Within ML-HSE06, amorphous gallium-germanium-selenium (9 at.% Ga, 25 at.% Ge and 66 at.% Se) (remark: a learned potential made the glass) is found to have an estimated band gap excluding tail states of 2.18 eV.
Within ML-HSE06, amorphous Si77Ta23 oxynitride with 20% N (remark: a learned potential made the glass) is found to have an estimated bandgap with tail states of 3.57 eV.
amorphous Ti77Al16Sc7 oxide was studied in ML-r²SCAN (remark: a learned potential made the glass), where its estimated bandgap with tail states equals 2.83 eV.
amorphous Sb90Sr10 oxide was studied in ML-HSE06 (remark: a learned potential made the glass), where its estimated bandgap with tail states equals 3.48 eV.
a-Ge21.3Ta8.4Al5.2O52N13 was studied in ML-r²SCAN (remark: a learned potential made the glass), where its estimated bandgap with tail states equals 2.87 eV.
amorphous germanium-arsenic-selenium-sulfur (34 at.% Ge, 9 at.% As, 39 at.% Se and 18 at.% S) was studied in ML-HSE06 (remark: a learned potential made the glass), where its estimated band gap excluding tail states equals 2.16 eV.
amorphous germanium-silicon-arsenic-selenium (7 at.% Ge, 6 at.% Si, 4 at.% As and 83 at.% Se) was studied in ML-HSE06 (remark: a learned potential made the glass), where its estimated band gap excluding tail states equals 2.36 eV.
Within ML-HSE06, amorphous antimony-tellurium-selenium (6 at.% Sb, 63 at.% Te and 31 at.% Se) (remark: a learned potential made the glass) is found to have an estimated band gap excluding tail states of 1.22 eV.